Output of a DFT surrogate for known or invented materials.

Formula; Space group; Theory; Result
monoclinic Zr7Lu4Sr3O23; P21/c; ML-r²SCAN; ionic permittivity 17
triclinic DyLaNa2H4F4; P1; ML-r²SCAN; cohesive energy with spin-orbit coupling 4.2 eV/atom
Chevrel phase Mo6HoS8; -; ML-r²SCAN; interband ε2 (1.5 eV) 4.2
Pr2NiTiO6; P21/c; ML-r2SCAN+U; electron density of states mass 6 m_e